Machine-learning estimates, not calculations

[ML-r²SCAN+rVV10] MgTiO₃(101̄4)/Sr₃SiO(100): work of interfacial separation = 0.98 J/m2
[ML-r²SCAN+rVV10] TiAl(110)/VNi₃(101): work of interfacial separation = 4.58 J/m2